Mg$_{40}$Zn$_{7}$GeP$_{32}$ [Imm2] / ML-r2SCAN / cohesive energy (E$_{coh}$) 3.11 eV/atom
Y$_{6}$Ni$_{5}$Pt [Cmmm] / ML-r2SCAN / imaginary dielectric function ε$_{2}$ (interband only) at 5 eV 9.1